Calculated results with some random noise added

When N(i), q = 0 in SiC (4H, unpaired electrons: 1) is calculated with approximate r2SCAN, the rate-limiting migration barrier (within the (0 0 1) plane) is 2.44 eV. We ran approximate HSE06 on Zn replacing a Ga atom paired with a Ga vacancy in wurtzite GaN (space group P63mc) (remark: Zn_Ga–v_Ga(+1) can rearrange into a lower defect; the host may rearrange around Zn_Ga–v_Ga(+1); Zn_Ga–v_Ga can rearrange into a lower defect) and found that its stabilization energy of the pair in Zn_Ga(0) + v_Ga(+1) → Zn_Ga–v_Ga(+1) is 1.68 eV. When F on O's site next to Ga on Al's site in corundum (Al2O3) is calculated with approximate HSE06 (remark: some electrons of Ga_Al(-2) may be the host's own), the complex binding energy, F_O(+1) + Ga_Al(-2) → F_O–Ga_Al(-1) is 1.77 eV. We ran approximate HSE06 on the Zn_Ga-V_Sb pair in zinc-blende GaSb (remark: the host may rearrange around Zn_Ga–v_Sb(-2); v_Sb(-1) can rearrange into a lower defect; v_Sb can rearrange into a lower defect) and found that its fixed-charge binding energy for Zn_Ga(-1) + v_Sb(-1) → Zn_Ga–v_Sb(-2) is 0.28 eV.